Formula; Method; Remark; E [GPa]
amorphous In0.71Sn0.21Zr0.08O1.645; ML-r²SCAN+rVV10; a learned potential made the glass; 113